Surrogate-model predictions

{"formula": "film of LaPt2 (110) (Fd-3m) on TaSe3 (001) (P21/m)", "xc": "surrogate r2SCAN+rVV10", "ideal work of separation [J m⁻²]": 1.57}
{"formula": "film of NdS (100) (Fm-3m) on Zr2InN (0001) (P63/mmc)", "xc": "surrogate r2SCAN+rVV10", "ideal work of separation [J m⁻²]": 1.94}
{"formula": "film of GeSe (100) (Pnma) on YOF (0001) (R-3m)", "xc": "surrogate r2SCAN+rVV10", "ideal work of separation [J m⁻²]": 0.33}
{"formula": "film of Ca (110) (Fm-3m) on Ti4O5 (101) (I4/m)", "xc": "surrogate r2SCAN+rVV10", "ideal work of separation [J m⁻²]": 1.96}
{"formula": "film of TiTc (111) (Pm-3m) on Na3As (10-10) (P63/mmc)", "xc": "surrogate r2SCAN+rVV10", "remark": "this method failed a lab check: work of separation", "ideal work of separation [J m⁻²]": 1.2}
{"formula": "film of Ta2N (10-10) (P-31m) on LaMg3 (110) (Fm-3m)", "xc": "surrogate r2SCAN+rVV10", "ideal work of separation [J m⁻²]": 2.94}
{"formula": "Ti (0001)/BaO (110) interface", "xc": "surrogate r2SCAN+rVV10", "remark": "this method failed a lab check: a work of adhesion's change between two substrates", "ideal work of separation [J m⁻²]": 2.11}
{"formula": "Ni (111)/TaSi2 (11−21) interface", "xc": "surrogate r2SCAN+rVV10", "remark": "this method has passed no lab check, and failed one on pairs that react", "ideal work of separation [J m⁻²]": 4.46}
{"formula": "film of Mo3Si (110) (Pm-3n) on MgRh2O4 (110) (Fd-3m)", "xc": "surrogate r2SCAN+rVV10", "remark": "this method failed a lab check: work of separation", "ideal work of separation [J m⁻²]": 4.28}
{"formula": "Pm-3m BaZrO3(100) on Fm-3m NaBr(100)", "xc": "surrogate r2SCAN+rVV10", "ideal work of separation [J m⁻²]": 0.95}
{"formula": "film of Ni2In3 (01-11) (P-3m1) on In (110) (I4/mmm)", "xc": "surrogate r2SCAN+rVV10", "ideal work of separation [J m⁻²]": 1.67}
{"formula": "Pm-3m Pd3Sn(110) on Im-3m Fe(100)", "xc": "surrogate r2SCAN+rVV10", "ideal work of separation [J m⁻²]": 3.54}